Formula, Space group, Theory, Result
AgScS₂, "I4₁md, tetragonal", ML-r²SCAN, me* (∥ ab) 0.6 mₑ
Au₂La, "Imma, orthorhombic", ML-r²SCAN, maximum phonon wavenumber 141 1/cm
Zr₆OS, "R3̄, rhombohedral", ML-r²SCAN, elastic stiffness C13 91 GPa
Ba₃Sr₄Zn₄AsRh, "Pnma, orthorhombic", ML-r²SCAN, reflectance at the dip minimum 40 %